Estimates, from a fitted model

Columns: ML-estimated θ_D [kelvin]; ML-estimated bulk modulus [GPa]; ML-estimated enthalpy of formation from the elements [eV/atom]
Ti1.24Ni2Sn1.76 is 345 130 -0.46
AgGeInS6Si is 246 37.6 -0.63
CsH2O13Rb3V4 is 241 26.3 -2.23
As2Ca3O2Sr2 is 334 61 -2.16
Sr2Mn2ZnAs2O2 is 261 63 -1.60
CoMnSiV is 521 209 -0.45
Mo0.69Ta0.31 is 376 249 -0.12
Au2NbPd is 232 184 -0.25
CsCuTe2 is 137 18.8 -0.59
Hg3LaMn is 152 63 -0.34
Nd0.08La0.92Os4P12 is 499 190 -0.66
K2Ni3O4 is 323 59 -1.38
CrGaCo1.25Fe0.75 [F-43m] is 410 182 -0.14
Ag2As2Si [I-42d, No. 122] is 212 72 -0.05
Be13Hf [Fm-3c, No. 226] is 858 135 -0.18
BeInSe6TlZn3 is 224 46.5 -0.75